{"compound": "Ag3Pt8Y", "space_group": "R3m", "method": "ML-r2SCAN meta-GGA", "ε_2 at 1.5 eV excluding the intraband (Drude) term": 28.3}
{"compound": "InW4C3", "space_group": "P63/mmc", "method": "ML-r2SCAN meta-GGA", "ε_2 at 1.5 eV excluding the intraband (Drude) term": 25.2}
{"compound": "Ba8Pd5Au", "space_group": "I-4", "method": "ML-r2SCAN meta-GGA", "ε_2 at 1.5 eV excluding the intraband (Drude) term": 14.7}
{"compound": "IrNiCu2O6", "space_group": "R3", "method": "ML-r²SCAN+U", "ε_2 at 1.5 eV excluding the intraband (Drude) term": 12.7}